Estimates from a network trained on simulations for real and hypothetical materials

cesium potassium cadmium phosphide CsKCd₂P₂ (P3̄m1) by ML-r²SCAN+rVV10 → electron eff. mass (ab plane) 0.09 m_0
BaTa₁₇Sb₃Mo₆Se₁₂ (R3̄) by ML-r2SCAN meta-GGA → energy of formation including the spin-orbit interaction -0.7 eV/atom
SrAg₃Te₄Pd₁₈Pt₆ (Fm3̄m) by ML-r2SCAN meta-GGA → absorptive part of the interband relative permittivity at 1.25 eV 34
Fe5Ag6Au (Cmmm) by ML-r2SCAN meta-GGA → mass density 10 g cm⁻³